Output of a DFT surrogate for real and hypothetical materials:

[an ML model of the study of a defect (r²SCAN, against HSE06's band edges)] In₂Si₂O₇ [Fd3̄m, No. 227], Hᵢ (remark: further charges may be stable): defect formation energy at mid-gap under the most favorable growth conditions = 0.6 eV